ML-HSE gives a vacant P site in tetragonal beryllium diphosphide (P4₃2₁2, no. 96) (remark: further charges may be stable) a (0/-1) charge transition level above the VBM of 1.45 eV.
ML-r2SCAN+rVV10 predicts that Ba2HfTe2S2 (I4/mmm) (at 300 K) has a κ_L (isotopically pure) of 2.87 W m-1 K-1.
ML-r2SCAN+U and HSE06 gives orthorhombic F3 Li1 Ni1 (Cmcm, no. 63) a static ε_r of 6.9.
ML-r2SCAN+rVV10 gives hexagonal Ba1 Mg3 Se3 Te1 (P6₃/mmc, no. 194) (at 300 kelvin) a κ_L (isotopically pure) of 2.46 W m-1 K-1.
ML-r2SCAN+rVV10 gives AlAs(111)A (F-43m) covered by ScPt₃(100) (Pm-3m), lattice match 3 (remark: this method failed a lab check) an interfacial work of separation of 3.02 J/m^2.
ML-HSE predicts that tetragonal Ca2 Cu1 N1 Zn1 (P4/mmm, no. 123) has a predicted energy gap of 0.00 eV.
ML-HSE gives a Co dopant on a Mg site in tetragonal Ca1 F1 Mg1 Sb1 (P4/nmm, no. 129) (remark: further charges may be stable) a (0/-1) charge transition level above the VBM of 0.79 eV.
ML-r2SCAN+rVV10 gives C13H17ClO3 (P21) an average electron effective mass of 8.4 mₑ.
ML-r2SCAN with HSE06 band edges gives antisite Si on the O sublattice in monoclinic As2 O13 Si3 Sn2 (C2, no. 5) (remark: further charges may be stable) a (0/-1) charge transition level above the VBM of 2.78 eV.
ML-r2SCAN+rVV10 predicts that a two-layer CaI₂ slab (remark: this method failed a lab check) has a work of adhesion of 0.163 J/m^2.
ML-r2SCAN+rVV10 with HSE06 band edges predicts that the Cr(100)/1L MoS₂ junction (remark: this method failed a lab check) has a φ_Bn of 0.99 eV.
ML-r²SCAN gives paired Hf-on-Ir and Ir-on-Hf antisites in hexagonal Cu6 Hf2 Ir1 (P6/mmm, no. 191) (charge: 0) an energy required to interchange two atoms on nearby lattice sites of 1.74 eV.